Estimates for ideal, clean interfaces

| Crystal | Method | Separation work [J m⁻²] |
|---|---|---|
| NiMnSb(110)/Ni3P(100) stack | ML-predicted r2SCAN+rVV10 | 2.86 |
| AlB2(0001)/RuAl(100) stack | ML-predicted r2SCAN+rVV10 | 6.58 |